Estimated by a model fitted to DFT

ML-r2SCAN+rVV10 run on cubic SrHg(100)/fcc Cu(111) finished: W_sep = 2.07 J m-2
ML-r2SCAN+rVV10 run on F-43m GaN(110) on P3121 B2O3(01-11) finished: W_sep = 0.79 J m-2
ML-r2SCAN+rVV10 run on fcc Cu(100)/monoclinic In2Ge2O7(111) (remark: this method failed a lab check: work of separation) finished: W_sep = 1.73 J m-2
ML-r2SCAN+rVV10 run on face-centered cubic Al(100)/bct In(101) finished: W_sep = 1.3 J m-2
ML-r2SCAN+rVV10 run on monoclinic Hf2Te(001)/MgCu2-type ZrW2(100) finished: W_sep = 2.5 J m-2
ML-r2SCAN+rVV10 run on hexagonal Ru(0001)/rutile-type CoF2(101) (remark: this method failed a lab check: work of separation) finished: W_sep = 1.27 J m-2
ML-r2SCAN+rVV10 run on MgB2(10−11) (aluminium diboride structure)–Bi(0001) interface (remark: this method has passed no lab check, and failed one on pairs that react) finished: W_sep = 0.93 J m-2
ML-r2SCAN+rVV10 run on R-3m PtCoO2(11-20) on P4/mmm CoPt(001) finished: W_sep = 2.99 J m-2
ML-r2SCAN+rVV10 run on Fd-3m Co3O4(110) on Pnma LaLuO3(100) finished: W_sep = 2.59 J m-2
ML-r2SCAN+rVV10 run on P63/mmc Mg(10-11) on Pm-3m PdCu3(110) finished: W_sep = 2.84 J m-2
ML-r2SCAN+rVV10 run on bcc Cr(111)/trigonal Sc2C(0001) finished: W_sep = 2.43 J m-2
ML-r2SCAN+rVV10 run on I4/mmm Gd2BiO2(103) on Fm-3m BaF2(111) (remark: this method failed a lab check: work of separation) finished: W_sep = 0.86 J m-2
ML-r2SCAN+rVV10 run on C2/m NbTe2(10-1) on Ibam Ba2ZnBi2(010) (remark: this method failed a lab check: work of separation) finished: W_sep = 0.57 J m-2
ML-r2SCAN+rVV10 run on orthorhombic Zr3AlN(021)/cubic InAs(100) (remark: this method failed a lab check: work of separation) finished: W_sep = 2.54 J m-2
ML-r2SCAN+rVV10 run on Os(0001) on AlF3(11−20) (rhombohedral trifluoride structure) (remark: this method failed a lab check: a work of adhesion's change between two substrates) finished: W_sep = 0.36 J m-2
ML-r2SCAN+rVV10 run on cubic TiN(100)/hexagonal PtSb(10-11) finished: W_sep = 1.93 J m-2
ML-r2SCAN+rVV10 run on P-6m2 WC(10-10) on Pnma GaO2H(100) (remark: this method failed a lab check: work of separation) finished: W_sep = 0.87 J m-2
ML-r2SCAN+rVV10 run on face-centered cubic Pd(110)/H-phase Ti2AlN(0001) finished: W_sep = 5.34 J m-2
ML-r2SCAN+rVV10 run on cubic ZrRu(100)/ε-Cu15Si4(110) finished: W_sep = 3.94 J m-2
ML-r2SCAN+rVV10 run on orthorhombic Nb5B6(010)/monoclinic ZrO2(110) (remark: this method failed a lab check: work of separation) finished: W_sep = 2.18 J m-2
ML-r2SCAN+rVV10 run on orthorhombic TiSi(001)/tetragonal Ba2ZrO4(110) (remark: this method failed a lab check: work of separation) finished: W_sep = 1.51 J m-2
ML-r2SCAN+rVV10 run on cubic HfN(100)/tetragonal CuInSe2(110) (remark: this method failed a lab check: work of separation) finished: W_sep = 1.44 J m-2
ML-r2SCAN+rVV10 run on body-centered cubic Na(110)/orthorhombic Rb2P3(111) (remark: this method failed a lab check: work of separation) finished: W_sep = 0.32 J m-2
ML-r2SCAN+rVV10 run on half-Heusler DyNiSb(110)/rhombohedral Ca2PI(10-14) finished: W_sep = 0.84 J m-2